Within ML-r2SCAN, Ni8Mo6Nb7 in R3m is found to have a vibrational free energy (1000 K) of -356 meV/atom. Within ML-r2SCAN, InAsO3 in R3m is found to have a vibrational free energy (1000 K) of -251 meV/atom.